Estimates, from a fitted model

Columns: ML-estimated thermal conductivity [W/(cm K)]; ML-estimated temperature of fusion [kelvins]; ML-estimated mean atomic volume [Å³ per atom]
Sm₂Hf₂O₇ [Fd-3m, #227] 0.0194 2600 13.51
CuCo1.38Sn0.62S4 0.0241 1200 17.08
LaCaS₃PbF 0.0116 1500 22.9
AlNiSi₂ [Fm-3m, #225] 0.436 1100 13.78
Sn₃Bi₄S₁₂ 0.0096 1000 23.9
Ta₂CdSe₄ 0.0303 1500 22.8
SrTm₂S₄ 0.0207 2000 23.8
Al₁.₉₈ZnCr₀.₀₂O₄ 0.107 2200 9.50